Surrogate-model predictions

With ML-r2SCAN+rVV10, we obtain for a film of Ti3Se4(10-10) on ZnO(10-10) (remark: this method failed a lab check: work of separation) a work of separation W_sep of 1.38 J/m^2.
Calculations on R-3m Bi4Se3(0001) on P4/nmm SnO(001) with ML-r2SCAN+rVV10 (remark: this method failed a lab check: work of separation) yield a work of separation W_sep of 0.33 J/m^2.
Calculations on a film of Ti(10-11) on Sr3BiN(110) with ML-r2SCAN+rVV10 (remark: this method failed a lab check: work of separation) yield a work of separation W_sep of 1.2 J/m^2.
With ML-r2SCAN+rVV10, we obtain for Pnnm Ti2Se(100) on Fm-3m TaN(100) a work of separation W_sep of 2.42 J/m^2.